These calculated values have been blurred a little, so none is exact

compound & symmetry & case & theory & remark & result \\
\hline
monoclinic HfO2 & P21/c & Ba on the Hf site next to substitutional Zr on the Hf sublattice & approximate HSE06 & the host may rearrange around Ba_Hf–Zr_Hf(0) & 0/-2 thermodynamic level below the CBM 4.08 eV \\
monoclinic ZrO2 & - & complex of chlorine on the oxygen site and hafnium in place of one zirconium atom & approximate HSE06 & - & fixed-charge binding energy (q = -1) 0.31 eV \\
zinc-blende GaAs & F-43m & complex of B substituting for Ga and substitutional In on the Ga sublattice & approximate HSE06 & - & binding energy of the pair in charge state 0 0.12 eV \\
4H-SiC & - & defect pair of a substitutional Ga impurity at the Si site and a substitutional vanadium impurity at the Si site & approximate HSE06 & - & Eb ((Ga_{Si}–vanadium_{Si}) (q = -1) from Ga_{Si} (q = -1) + vanadium_{Si} (q = 0), isolated defects minus complex) -0.33 eV \\
Mo & Im-3m & gold migration by the vacancy mechanism, bcc, on Mo's site, paired with a vacancy of Mo & approximate r2SCAN & - & kinetic barrier to long-range diffusion (in all three dimensions) 1.44 eV \\
alpha-quartz SiO2 & P3221 & substitutional gallium on the silicon sublattice next to zirconium on the silicon site & approximate HSE06 & the host may rearrange around Ga_Si–Zr_Si(+1) & thermodynamic charge transition level (+1/0) from the valence band 0.48 eV \\
rutile GeO2 & - & missing O atom beside Sb at a Ge site & approximate HSE06 & - & fixed-charge binding energy (q = +3) -1.63 eV \\
Hf0.5Zr0.5O2 in hafnia's polar orthorhombic form, with Hf and Zr in alternate (001) planes & - & titanium replacing a hafnium atom beside a scandium atom occupying a hafnium site & approximate HSE06 & - & transition level above valence band (-1/-2) 3.75 eV \\
Al2O3 & - & interstitially diffusing Zn [+2], corundum & approximate r2SCAN & - & kinetic barrier to long-range diffusion (in all three dimensions) 2.19 eV \\
hexagonal La2O3 & - & nearest-neighbour configuration of the Si_La substitutional defect and the Hf-on-La substitution & approximate HSE06 & the host may rearrange around Hf_La–Si_La(+4); the host may rearrange around Hf_La–Si_La(+5) & transition level above valence band (+5/+4) 0.16 eV \\
germanium & - & one Sb atom in place of a host Ge atom next to the S-on-Ge substitution & approximate HSE06 & - & binding energy of the neutral pair 1.14 eV \\
HfSiO4 & I41/amd & nearest-neighbor pair of a V_Si vacancy and P at a Si site & approximate HSE06 & P_Si–v_Si can rearrange into a lower defect; v_Si can rearrange into a lower defect & defect-pair binding energy for P_Si(+1) + v_Si(-1) → P_Si–v_Si(0) -0.09 eV \\